Within ML-r2SCAN with HSE06 band edges, the Er(Ba) defect in BaAsF7 (P-1, #2) (Δμ at the growth limit of lowest defect ΔH_f) (remark: further charges may be stable) is found to have a midgap formation energy of 1.11 eV.

Within ML-r2SCAN with HSE06 band edges, the Sr(As) defect in Sr5O13As3 (P6_3/m, #176) (Δμ at the growth limit of lowest defect ΔH_f) (remark: further charges may be stable) is found to have a midgap formation energy of 5.05 eV.

The P(i) defect in Sr2GeO4 (Pna2_1, #33) was studied in an ML model of the study of a defect (r2SCAN, against HSE06's band edges, with one trapped carrier's self-interaction removed) (remark: further charges may be stable), where its ΔH_f of the defect at E_F = E_VBM + E_g/2 in its most favorable growth limit equals 3.90 eV.

The Li(i) defect in Ga4Sr3O9 (P-1, #2) was studied in an ML model of the study of a defect (r2SCAN, against HSE06's band edges, with one trapped carrier's self-interaction removed) (remark: further charges may be stable), where its ΔH_f of the defect at E_F = E_VBM + E_g/2 in its most favorable growth limit equals -0.63 eV.

The V(Ge) defect in Y3Ge2As2AuSe12 (P1, #1) (Δμ at the growth limit of lowest defect ΔH_f) was studied in ML-r2SCAN with HSE06 band edges (remark: further charges may be stable), where its midgap formation energy equals 1.04 eV.

The F(O) defect in Dy2O3 (P-3m1, #164) (Δμ at the growth limit of lowest defect ΔH_f) was studied in ML-r2SCAN with HSE06 band edges (remark: further charges may be stable), where its midgap formation energy equals -1.38 eV.

The N(i) defect in ZnCdGe2P4 (I-4, #82) was studied in an ML model of the study of a defect (r2SCAN, against HSE06's band edges) (remark: further charges may be stable), where its ΔH_f of the defect at E_F = E_VBM + E_g/2 in its most favorable growth limit equals 3.14 eV.

Within ML-r2SCAN+rVV10 with HSE06 band edges, Ti on Sb's site in Sr5Al2Sb6 (Pnma) (in the growth that favours it most) (remark: further charges may be stable) is found to have a midgap formation energy of 2.37 eV.